Surrogate-model predictions

Substitutional Al on the Hf site paired with substitutional Te on the O site in orthorhombic HfO2 [Pca2_1] was studied in ML-estimated HSE06, where its association energy for (Al_Hf-Te_O)[5+] from Al_Hf[-] + Te_O[6+] (energy released on pairing) equals 3.65 eV.

Within surrogate HSE06, Y on Ga's site next to interstitial vanadium (V, which isn't a vacancy) in wurtzite GaN [P63mc] is found to have an association energy for Fermi level at the conduction band minimum (energy released on pairing) of 0.39 eV.

Within ML-estimated HSE06, substitutional Ge on the Si site paired with substitutional Sn on the C site in 4H-SiC is found to have an association energy for (Ge_Si-Sn_C)[0] from Ge_Si[0] + Sn_C[0] (energy released on pairing) of -0.18 eV.

Within ML-estimated HSE06, Ga on O's site next to Sr on Al's site in theta-Al2O3 [C2/m] is found to have an association energy for (Ga_O-Sr_Al)[0] from Ga_O[+] + Sr_Al[-] (energy released on pairing) of 1.61 eV.